* tetragonal Ni2Sb2ScZr (#122): ML-r²SCAN E_f -0.9 eV/atom
* hexagonal AuIn3Sn2Zn3 (#187): ML-r²SCAN E_f 0.0 eV/atom
* Cs5CBr4 (P-1): ML-r²SCAN E_f -1.6 eV/atom
* tetragonal Cu2GaLa2 (#127): ML-r²SCAN E_f -0.3 eV/atom
* GeAs2Se5 (P63/mmc): ML-r2SCAN+rVV10 E_f 0.0 eV/atom
* tetragonal CMn2Ni4Zn2 (#139): ML-r²SCAN E_f -0.1 eV/atom
* orthorhombic B2MnTa (#62): ML-PBEsol E_f -0.7 eV/atom
* tetragonal Ag2N3O3Tc2 (#121): ML-r²SCAN E_f -0.4 eV/atom